Estimates for ideal, clean interfaces

We ran surrogate r2SCAN+rVV10 on an IrSi(101) [Pnma]/Fe2B(211) [I4/mcm] junction and found that its ideal work of separation (W_sep) is 4.25 J/m².
We ran surrogate r2SCAN+rVV10 on a NbN(10-12) [P-6m2]/WC(10-10) [P-6m2] junction and found that its ideal work of separation (W_sep) is 4.77 J/m².
We ran surrogate r2SCAN+rVV10 on a RuAl2(101) [Fddd]/HfO2(010) [Pbca] junction and found that its ideal work of separation (W_sep) is 2.09 J/m².
We ran surrogate r2SCAN+rVV10 on a Ta3N5(110) [Cmcm]/TiO2(112) [I4_1/amd] junction and found that its ideal work of separation (W_sep) is 1.31 J/m².
When a NbN(10-11) [P-6m2]/ZrSi(010) [Cmcm] junction is calculated with surrogate r2SCAN+rVV10, the ideal work of separation (W_sep) is 3.37 J/m².
We ran surrogate r2SCAN+rVV10 on a Mo2C(010) [Pbcn]/Ta2GaC(0001) [P6_3/mmc] junction and found that its ideal work of separation (W_sep) is 5.25 J/m².
When a WSi2(110) [I4/mmm]/Rh(111) [Fm-3m] junction is calculated with surrogate r2SCAN+rVV10, the ideal work of separation (W_sep) is 5.37 J/m².
When Pnnm Pd2B(110) on I4/mmm TiH2(112) is calculated with surrogate r2SCAN+rVV10, the ideal work of separation (W_sep) is 2.41 J/m².
When a ZrS3(001) [P2_1/m]/B(11-20) [R-3m] junction is calculated with surrogate r2SCAN+rVV10, the ideal work of separation (W_sep) is 1.86 J/m².
When a HfTe3(001) [P2_1/m]/Fe3Si(100) [Fm-3m] junction is calculated with surrogate r2SCAN+rVV10, the ideal work of separation (W_sep) is 2.16 J/m².
We ran surrogate r2SCAN+rVV10 on an YSi(010) [Cmcm]/Mg3Sb2(01-11) [P-3m1] junction (remark: this method failed a lab check: work of separation) and found that its ideal work of separation (W_sep) is 1.04 J/m².
When I4/mmm ZrH2(101) on Pbcn W2C(010) is calculated with surrogate r2SCAN+rVV10, the ideal work of separation (W_sep) is 3.43 J/m².